These calculated values have been blurred a little, so none is exact

## hexagonal GaN, Sc-on-Ga substitution in the first coordination shell of a single Ca atom replacing Ga
approximate HSE06 results
location of ε(+1/0) above the valence band edge: 0.09 eV

## polar orthorhombic HfO2, complex of Si at a Hf site and Zr substituting for Hf
approximate HSE06 results
-1/-2 level relative to the VBM: 5.33 eV

## c-Si, Ag on the Si sublattice directly beside an interstitial H atom
approximate HSE06 results
0/-1 level relative to the VBM: 0.67 eV

## monoclinic ZrO2, Ca on the Zr sublattice next to one N atom in place of a host O atom
approximate HSE06 results
remark: the host may rearrange around Ca_Zr–N_O(0); Ca_Zr–N_O(-1) has rearranged away from the named sites; the host may rearrange around Ca_Zr–N_O(-1)
transition level above valence band (0/-1): 1.68 eV